Learned estimates of DFT results (not first-principles results)

When a Ga2AsSb channel with an a-Si0.6Tm0.4O1.54N0.17 dielectric is calculated with ML-r2SCAN with hybrid band edges (remark: a learned potential made the glass; this method failed a lab check; 4f levels left out), the electron barrier is 3.2 eV.
When amorphous Al1O1.29As0.14 on monolayer WSe2 is calculated with ML-r2SCAN with hybrid band edges (remark: a learned potential made the glass; this method failed a lab check), the electron barrier is 1.2 eV.